Output of a DFT surrogate for real and hypothetical materials

Ni$_3$Zn/Al$_2$O$_3$ interface | ML-r²SCAN (remark: a learned potential made the glass) | unrelaxed W$_{sep}$: 1.3 J/m²
O$_{12}$PbRb$_2$Te$_3$(0001) surface (R-3m, no. 166), from the bulk band edges | ML-HSE | ionization potential (IP): 6.5 eV
Ga$_3$La$_2$Rh (Fmmm, no. 69) | ML-r²SCAN | heat of formation: -0.8 eV/atom
Cu$_8$Ga$_3$LaZr$_{10}$ (Cmmm, no. 65) | ML-r²SCAN | Drude plasma energy ħΩ_p: 2.4 eV
C$_{15}$H$_{14}$BrN$_2$O$_3$V (Pc, no. 7) | ML-r2SCAN+rVV10 (remark: without LO-TO splitting) | highest Γ-point phonon frequency: 3227 cm^-1
C2/m NbSb2(20-1) on P42/nmc ZrO2(100), fit 3 | ML-r2SCAN+rVV10 with HSE06 band edges (remark: this method failed a lab check) | Schottky barrier height for electrons: 2.0 eV
iodosyl sulfate (SI$_2$O$_6$) (C2/c, no. 15), N incorporated on the O sublattice (N$_\text{O}$) | ML-DD-RSH-CAM (remark: further charges may be stable) | charge-state transition level (+1/0) referenced to the VBM: 0.9 eV
Ca(001) on WO3(010) (monoclinic tungsten trioxide structure) | ML-r2SCAN+rVV10 (remark: this method failed a lab check) | work of separation: 3.3 J/m²
C$_4$MgSi$_4$(10-11) surface (P-6m2, no. 187) | ML-RPBE | H adsorption energy (RPBE): -1.0 eV
GaAl3Sb4 (Pmn21) | ML-r²SCAN | average lattice thermal conductivity κ$_L$ at 300 K without isotope scattering (Boltzmann transport equation, r2SCAN): 34 W m-1 K-1
In$_{0.375}$Ga$_{0.625}$As$_{0.875}$Sb$_{0.125}$/In$_{0.1875}$Al$_{0.8125}$As$_{0.1875}$Sb$_{0.8125}$ interface, strained to InP (001) | ML-HSE06 + spin-orbit coupling (remark: this method failed a lab check) | barrier height for electrons going from In$_{0.375}$Ga$_{0.625}$As$_{0.875}$Sb$_{0.125}$ to In$_{0.1875}$Al$_{0.8125}$As$_{0.1875}$Sb$_{0.8125}$: 0.8 eV
Pnma GeS(001) on I4/mcm CsN3(112) | ML-r2SCAN+rVV10 with HSE06 band edges | barrier height for holes going from GeS to CsN$_3$: 1.3 eV